At the ML-r2SCAN+rVV10 and r2SCAN level, HgZnTe2 (Pmn21) shows a largest harvesting figure of 0.16 GPa.

According to ML-r²SCAN, In4 Ni3 O32 Os2 Sb6 Sr1 (P3m1) has a magnetisation of 0.035 T.

According to ML-r²SCAN, Cu3Au2Zn2 (C2/m) has a states at Fermi level of 0.271 per eV per atom.

According to ML-r²SCAN, Au2 Ba4 P1 (P2$_1$/m) has a resistivity times mean free path along best axis of 47.3 ×10⁻¹⁶ Ω m².